Compound  Space group  Functional  Magnitude of the valence-band spin splitting [meV]
Na4WO5  P-1  ML-r²SCAN with spin–orbit coupling  0.00